Machine-learning estimates, not calculations

film of ZrMo₂(111) on Na₂S(111) / ML-estimated r2SCAN+rVV10 (remark: this method failed a lab check: work of separation) / W_sep: 1.05 J m⁻²
film of YP(100) on V₃B₄(001) / ML-estimated r2SCAN+rVV10 / W_sep: 2.42 J m⁻²
P42/nmc Nb4O5(201) on Im-3m W(110) / ML-estimated r2SCAN+rVV10 / W_sep: 3.16 J m⁻²
Pnnm PtGe2(110) on Pm-3m Ti3AlN(110) / ML-estimated r2SCAN+rVV10 / W_sep: 4.42 J m⁻²
film of TaP(101) on AlN(10-10) / ML-estimated r2SCAN+rVV10 (remark: this method failed a lab check: work of separation) / W_sep: 1.88 J m⁻²
P63/mmc NiAs(10-10) on Pm-3m ScPd3(110) / ML-estimated r2SCAN+rVV10 / W_sep: 2.67 J m⁻²
film of ErMg(110) on CuAl₂(110) / ML-estimated r2SCAN+rVV10 / W_sep: 2.49 J m⁻²
Rh(001) deposited on α-MoB-structured WB(110) / ML-estimated r2SCAN+rVV10 (remark: this method has passed no lab check, and failed one on pairs that react) / W_sep: 4.89 J m⁻²
film of CoPt(101) on Ca₂V₂O₇(100) / ML-estimated r2SCAN+rVV10 (remark: this method failed a lab check: work of separation) / W_sep: 1.06 J m⁻²
film of Si₃Ge(110) [diamond structure (100)] on KMgH₃(100) / ML-estimated r2SCAN+rVV10 / W_sep: 1.28 J m⁻²
film of Co₂Al₉(011) on Mo₃Ge(111) / ML-estimated r2SCAN+rVV10 / W_sep: 4.31 J m⁻²
film of YbHg(111) on V(110) / ML-estimated r2SCAN+rVV10 / W_sep: 2.48 J m⁻²